Machine-learning estimates, not calculations

crystal	functional	work of separation W$_{sep}$ [J/m2]
Fm-3m Co(110) on P4/mbm Mo3B2(110)	surrogate r2SCAN+rVV10	5.49
InSe(0001) [P$\bar{6}$m2]/YTaO$_4$(010) interface	surrogate r2SCAN+rVV10	0.31